Surrogate-model predictions

| compound | symmetry | system | method | remark | result |
|---|---|---|---|---|---|
| 4H-SiC | P63mc | Be on the Si sublattice next to the N interstitial | ML-predicted HSE06 | - | binding energy (positive if they attract) (Be_Si(-1) + N_i(0) → Be_Si–N_i(-1)) 2.4 eV |
| HfO2 | Pca21 | missing Hf atom beside a Br atom occupying an O site | estimated HSE06 | shallow levels aren't counted | transition level above valence band (+2/+1) 1.09 eV |